Crystal	Space group	Case	Method	Remark	Result
junction between β-Al1.25In0.5Ga0.25O3 and β-(AlxGa1−x)2O3 (x = 0.75), strained to β-Ga2O3 (−201)	-	-	an ML model of a dielectric-dependent hybrid + SOC	this method failed a lab check	ΔEv (β-Al1.25In0.5Ga0.25O3 relative to β-Al1.5Ga0.5O3) 0.48 eV
Pb(111)/KCl(110) interface	-	-	ML-r2SCAN+rVV10	this method failed a lab check	work of separation (WoS) 0.24 J/m²
Ca3Rh4Ge4	I-43m	-	ML-r²SCAN	-	ħω_p 2.42 eV
Al2Te5	C2/m	N on Te's site	ML-HSE	further charges may be stable	(0/-1) CTL above the VBM 0.04 eV